Machine-learning estimates, not calculations

According to ML-r2SCAN+rVV10, a film of cubic BaMoO$_{3}$(100) on tetragonal Ti$_{2}$N(111) has a work of separation per unit area of 3.95 J/m².

According to ML-r2SCAN+rVV10, a film of tetragonal TiAl(110) on cubic Cr(110) has a work of separation per unit area of 3.5 J/m².